Rough figures, taken from calculations and perturbed at random.

The table lists the approximate HSE energy of the substitutional solute deep inside the Si region, relative to the primary interface site for antimony substituted for germanium or silicon at the interface of Si0.75Ge0.25 grown on Si(110) (sheet concentration of 1.19×10¹⁴ atoms/cm²) (remark: the alloy is an ordered stand-in) as 0.0 eV.
As for MoRh3 on a diamond(001) substrate (remark: this method failed its lab check), the Schottky barrier Φp with approximate r2SCAN with HSE06 band edges comes out at about 1.09 eV.
Note on a defect pair of a hydrogen interstitial defect and an oxygen vacancy (H_i–V_O) in monoclinic zirconium dioxide (No. 14) (remark: the atom fills the vacancy): (1+/0) level relative to the valence band maximum with approximate r²SCAN is 3.8 eV.
Using approximate r²SCAN, we find that the solute–vacancy pair binding energy (negative = repulsive) for migration of the Zr_Cu–V_Cu pair in fcc copper is about 0.3 eV.
Approximate r²SCAN | migration of the Ni_Ru–V_Ru pair in hcp ruthenium metal | diffusion activation energy | about 4.92 eV
The table lists the approximate HSE (0/2-) level relative to the valence band maximum for C on As's site next to a vacancy of As in zinc-blende GaAs (F-43m) as 1.2 eV.
If approximate r²SCAN is used for Si migration by the vacancy mechanism in Ir (Fm-3m, fcc, on Ir's site, paired with a vacancy of Ir), the resulting diffusion activation energy is 3.06 eV.
The approximate HSE value of the pairing energy (Fermi energy at mid-gap, positive = bound) for a defect pair of a hydrogen interstitial defect and an oxygen vacancy (H_i–V_O) in MgO (magnesia) (No. 225) (remark: the atom fills the vacancy) is 3.40 eV.
